Estimated by a model fitted to DFT

compound  space group  system  theory  remark  result
β-Ga2O3  -  Ga on O's site next to N on O's site  ML-predicted HSE06  shallow levels aren't counted  distance of the +4/+2 level below the conduction band 2.49 eV
InGaZnO4  P2/m  Be on In's site next to Hf on In's site, an ordered alloy  surrogate HSE06  shallow levels aren't counted  transition level below conduction band (+1/0) 2.5 eV